{"compound": "NiCr2B2(401) surface", "space_group": "P4/mbm", "method": "ML-r2SCAN", "surface energy [J/m²]": 2.99}
{"compound": "amorphous Hf76Ga18Cr6 oxynitride with 48% N", "method": "ML-r2SCAN+rVV10", "remark": "a learned potential made the glass", "Young's modulus [GPa]": 156}
{"compound": "MoCr2Ba3Se8S4", "space_group": "P-1", "method": "ML-GW (G0W0 from r2SCAN)", "estimated band gap [eV]": 1.32}
{"compound": "Ti3Zr2Si3O16(11-21) surface", "space_group": "P3m1", "method": "ML-r2SCAN", "adsorption energy of OOH by r2SCAN [eV]": 3.72}